Predictions of a model fitted to DFT for real and hypothetical materials (not simulated directly)

Task: estimate the ML-r2SCAN result for a neutral Pt vacancy in ScZr2Pt9 [P4/mmm] (Pt-rich).
Answer: energy of formation 1.81 eV

Task: estimate the ML-r2SCAN+rVV10 result for a neutral bromine vacancy defect (Vac_Br) in rhombohedral lanthanum uranium bromide La4UBr5 [R-3m] (bromine chemical potential at its upper limit).
Answer: energy of formation 3.66 eV

Task: estimate the ML-r2SCAN+rVV10 result for a neutral sulfur vacancy defect (Vac_S) in monoclinic AgGaTeS [Cc] (sulfur chemical potential at its upper limit).
Answer: energy of formation 2.42 eV

Q: What does ML-r2SCAN give for a neutral magnesium vacancy defect (Vac_Mg) in trigonal yttrium magnesium silicide YMg2Si2 [P-3m1] (magnesium chemical potential at its upper limit)?
A: The energy of formation is 1.40 eV.